compound, space group, case, theory, antisite pair formation energy (nearby sites) [eV]
RbMo₂₆Bi₄, P4/mmm, "interchange of one Bi atom and one Rb atom, charge: 0", ML-r²SCAN, 2.3
ZnIn₂P₄, I-42d, "interchange of one P atom and one In atom, charge: 0", ML-r2SCAN+rVV10, 2.1
MnV₃Cu₃Ni₉Sn₈, Immm, "interchange of one Sn atom and one V atom, charge: 0", ML-r²SCAN, 1.1
Cs₂BeTiS₄, Fddd, "interchange of one Be atom and one Ti atom, charge: 0", ML-r²SCAN, 1.6
nickel germanate, Pnma, "interchange of one Ni atom and one Ge atom, charge: 0", ML-r2SCAN+U, 2.8
MgZnTe₂, Pmc2₁, "interchange of one Zn atom and one Mg atom, charge: 0", ML-r2SCAN+rVV10, 0.0
Zn5SSe4, I-4m2, "S and Zn on each other's sites, charge: 0", ML-r²SCAN, 6.2
L21 TiPd₂In, -, "interchange of one In atom and one Ti atom, charge: 0", ML-r²SCAN, 0.8
CaAl2, P6/mmm, "Al and Ca on each other's sites, charge: 0", ML-r²SCAN, 2.8
zinc arsenate, P-1, "interchange of one As atom and one Zn atom, charge: 0", ML-r²SCAN, 3.3
RaNb8O14, Pbam, "Ra and Nb on each other's sites, charge: 0", ML-r²SCAN, 7.5
GaNi₄SnSb₂, Pmmn, "interchange of one Sn atom and one Sb atom, charge: 0", ML-r²SCAN, 0.2
Sr₂PdH₄, Pnma, "interchange of one Pd atom and one Sr atom, charge: 0", ML-r²SCAN, 4.8
ZrFe₂CuW₂, C2/m, "interchange of one Cu atom and one Zr atom, charge: 0", ML-r²SCAN, 1.5
LaIr2Al2, I4/mmm, "Ir and Al on each other's sites, charge: 0", ML-r²SCAN, 2.7
CuGaSeS, I2₁2₁2₁, "interchange of one Ga atom and one Se atom, charge: 0", ML-r2SCAN+rVV10, 3.7
Cr₂Pd, I4/mcm, "interchange of one Pd atom and one Cr atom, charge: 0", ML-r²SCAN, 0.3
ReCr2MnIn2, P-6m2, "Mn and Re on each other's sites, charge: 0", ML-r²SCAN, 0.0
Li₅Mo₃O₁₂, P-1, "interchange of one Li atom and one Mo atom, charge: 0", ML-r2SCAN+U, 3.2
SrCr₃S₆, P6₃/mcm, "interchange of one Sr atom and one Cr atom, charge: 0", ML-r²SCAN, 3.5
Fe₃Pt, I4/mmm, "interchange of one Pt atom and one Fe atom, charge: 0", ML-r²SCAN, 0.4
AgZn2CrSe4, P21/c, "Ag and Zn on each other's sites, charge: 0", ML-r²SCAN, 0.2
Zn₄P₆ON₁₂, I-43m, "interchange of one N atom and one O atom, charge: 0", ML-r²SCAN, 0.9
LiBe₄As₃, R3m, "interchange of one As atom and one Li atom, charge: 0", ML-r²SCAN, 4.2
CZTS, I-42m, "interchange of one Cu atom and one Zn atom, charge: 0", ML-r²SCAN, 0.2
La₂ReO₅, P4/n, "interchange of one La atom and one Re atom, charge: 0", ML-r²SCAN, 6.0
SrPt₂Hf₂, P2₁/c, "interchange of one Hf atom and one Pt atom, charge: 0", ML-r²SCAN, 2.7
Ca₂Y₂O₅, Pnma, "interchange of one Y atom and one Ca atom, charge: 0", ML-r²SCAN, 0.4
TaNTe, R-3m, "Ta and Te on each other's sites, charge: 0", ML-r²SCAN, 6.1
strontium aluminate, P2₁/m, "interchange of one Al atom and one Sr atom, charge: 0", ML-r²SCAN, 5.7
Mn₄GaAl, P-1, "interchange of one Al atom and one Ga atom, charge: 0", ML-r²SCAN, 0.0
Cu₂FeGeS₄, Pmn2₁, "interchange of one Cu atom and one Fe atom, charge: 0", ML-r²SCAN, 0.2